These calculated values have been blurred a little, so none is exact.

Next is a CsCl-type ErMg(100) contact to orthorhombic ScAlN2(010) [wurtzite (10-10)] (remark: this method failed a lab check: a barrier's change between two metals on one substrate; 4f levels left out), where approximate r2SCAN+rVV10 with HSE06 band edges puts the electron barrier at 1.7 eV.
Going by approximate r²SCAN, the unrelaxed work of separation for largely disordered Al3Pt/a-HfO2, with 7 interfacial O atoms per nm² (remark: a learned potential made the glass) should be 3.3 J/m².
Next is a complex of a N substitutional on C and a C-site vacancy (N_C–V_C) in 4H-SiC, where approximate HSE06 puts the binding energy (positive if they attract) (N_C(+1) + v_C(+1) → N_C–v_C(+2)) at -0.2 eV.
Based on approximate HSE06, the binding energy (positive if they attract) (between neutral defects) for Zn on Ga's site next to Zn on Ga's site in zinc-blende GaAs (F-43m) is estimated at about 0.17 eV.
The metastable transition level above valence band (-3/-4) that approximate HSE06 assigns to Ge on La's site next to Si on La's site in hexagonal La2O3 (P-3m1) (remark: some electrons of Ge_La–Si_La(-4) may be the host's own; Ge_La–Si_La(-4) may not be converged; the host may rearrange around Ge_La–Si_La(-4)) is 4.11 eV.
The value we adopt for the approximate r²SCAN migration barrier (along [0 1 0]) of Cr_i migration in ordered crystalline InGaZnO4 (q=+3, unpaired electrons: 3) (remark: r2SCAN's barrier changed by +0.41 eV from the smaller supercell to the larger, so it may not be converged in the cell's size) is about 1.60 eV.
The approximate HSE06 prediction for the binding energy (positive if they attract) (Fermi level at mid-gap) of a complex of a Ga substitutional on Cd and a P substitutional on Te (Ga_Cd–P_Te) in CdTe is about 0.72 eV.
For S-terminated Ti2SC(0001) with a Cu(111) overlayer, the work of separation expected from approximate r2SCAN+rVV10 is about 1.62 J/m².
If you need the binding energy (positive if they attract) (between neutral defects) for a complex of a Zr substitutional on Hf and the F interstitial (Zr_Hf–F_i) in monoclinic HfO2 (P21/c) (remark: the host may rearrange around Zr_Hf–F_i(0); Zr_Hf–F_i can rearrange into a lower defect; the host may rearrange around F_i(0); F_i can rearrange into a lower defect), approximate HSE06 gives -0.18 eV.
For a system consisting of a complex of a Si substitutional on Ga and the H interstitial (Si_Ga–H_i) in monoclinic Ga2O3, the approximate HSE06 binding energy (positive if they attract) (between neutral defects) is 0.71 eV.
At the approximate r²SCAN level, the binding energy (positive if they attract) (Na_Mg(-1) + Ti_Mg(+2) → Na_Mg–Ti_Mg(+1)) for a complex of a Na substitutional on Mg and a Ti substitutional on Mg (Na_Mg–Ti_Mg) in MgO is about 1.1 eV.
For a complex of a Si substitutional on Al and an Al-site vacancy (Si_Al–V_Al) in AlN (remark: v_Al can rearrange into a lower defect), the binding energy (positive if they attract) (Si_Al(+1) + v_Al(+1) → Si_Al–v_Al(+2)) at the approximate HSE06 level of theory is -0.2 eV.
Evaluating the unrelaxed work of separation for the Ni(111)/1L-WS2 junction with approximate r2SCAN+rVV10 gives 1.43 J/m².
Evaluating the migration barrier (within the (0 0 1) plane) for N_i migration in 4H-SiC (q=0, unpaired electrons: 1) with approximate HSE06 gives 2.3 eV.
For a system consisting of a Σ = 7 (123) CSL boundary in molybdenum (second structure) with interstitial carbon in cavity 2, the approximate r²SCAN segregation energy per defect is -1.8 eV.
Property: hole barrier from the lower sheet into the upper; system: phosphorene on SnSe2 (remark: unreliable, as it has next to no gap; this method failed a lab check: barrier for holes); approximate r2SCAN+rVV10 with HSE06 band edges value: -1.37 eV.
For the lowest energy found relative to the nearest pair (charge +2, 4.57 Å apart) of Hf on Zr's site next to a vacancy of O in monoclinic ZrO2 (P21/c), approximate r²SCAN yields about -0.14 eV.
For reference, the approximate r²SCAN activation energy of diffusion for Cu migration by the vacancy mechanism in Ta (Im-3m, bcc, on Ta's site, paired with a vacancy of Ta) is about 3.8 eV.
